# Surrogate-model predictions for possibly hypothetical materials (not simulated directly)

Within ML-r2SCAN+rVV10, I41md NbAs(101) on P21/m PbTi3O7(001) is found to have a dipole-induced potential shift at the interface of 0.21 eV.